Estimates, from a fitted model

# ML-estimated band gap energy [eV]
Sr3Ga2Te8O22 is 3.78
CuInS0.24Se1.76 is 0.98
Li2Se0.96I0.04 is 3.83
LiTmGeO4 is 5.61
Cs0.67Rb0.33La2Ag3Te5 is 1.37
GeMg0.4Mn0.6N2 is 2.72
Ba5V4O15 is 3.35
MgMn3O4 is 3.89
HoSc(FeO3)2 is 1.86
K4InGeSb3S10 is 2.16
Zr3N2O3 is 3.14
Y2Ti2Te2O5 is 0.61
Hg3SbS4Br is 2.27
As0.83P0.17 is 0.29
Sb0.25Nb0.75O2 is 2.18
Li2BaSnO4 is 4.31